Machine-learning estimates, not calculations

With surrogate r2SCAN+rVV10, we obtain for Pm-3m PrB6(111) on Fm-3m TiC(100) an interfacial work of separation of 1.86 J/m^2. With surrogate r2SCAN+rVV10, we obtain for Ir(111) in contact with Mg-terminated MgB₂(0001) (aluminium diboride type) (remark: this method has passed no lab check, and failed one on pairs that react) an interfacial work of separation of 3.88 J/m^2.